Surrogate-model predictions for real and hypothetical materials (not simulated directly):

Task: estimate the ML-r²SCAN result for Na3LiWO5 (P-1) (at 300 K).
Answer: isotopically pure lattice thermal conductivity 2.5 W/(m K)